# Neural-network predictions (not simulated directly)

With ML-HSE06 + spin-orbit coupling, we obtain for ZnS0.4375Se0.5625/Cd0.3125Mg0.6875S on GaAs(001) (remark: this method failed a lab check) a band offset VBM(ZnS$_{0.4375}$Se$_{0.5625}$) − VBM(Cd$_{0.3125}$Mg$_{0.6875}$S) of 1.1 eV. With ML-r2SCAN+rVV10, we obtain for a (102)-oriented surface of AuSnS$_2$ (No. 122) a γ$_{surf}$ of 0.3 J m⁻². With ML-r2SCAN+rVV10, we obtain for non-crystalline (La$_2$O$_3$)$_{0.316}$(SrO)$_{0.289}$(SiO$_2$)$_{0.25}$(HfO$_2$)$_{0.145}$ (remark: a learned potential made the glass) a mass density of 5.6 g/cm^3. Calculations on La$_6$Y$_3$LuSc$_2$O$_{18}$ (No. 2) with ML-r2SCAN yield a clamped-ion permittivity ε$_∞$ computed with the r2SCAN functional of 4.3.